Values estimated by a neural network for possibly hypothetical materials (not first-principles results).

We ran ML-r2SCAN+U on MgMn₄O₁₀ [Cmc2₁] and found that its electron effective mass m* is 6 m_e.
When Cs₃Rb₅H₈ [R3̄m] is calculated with ML-r2SCAN+rVV10, the electron effective mass m* is 0.5 m_e.
When Tm2Nb4SO14 [P-1] is calculated with ML-DFT (r2SCAN), the electron effective mass m* is 4 m_e.
When BaCu₂SnSe₃S [P1] is calculated with ML-r2SCAN+rVV10, the electron effective mass m* is 0.3 m_e.
When C12H12Br3N2Sb [P-1] is calculated with ML-r2SCAN+rVV10, the electron effective mass m* is 4 m_e.
When NbOsSb [F4̄3m] is calculated with ML-DFT (r2SCAN), the electron effective mass m* is 0.3 m_e.
When (H₅O₂)₂(SeO₄) [P4̄2₁c] is calculated with ML-r2SCAN+rVV10, the electron effective mass m* is 0.7 m_e.
When ZnMoO4 [P2/c] is calculated with ML-DFT (r2SCAN), the electron effective mass m* is 1.5 m_e.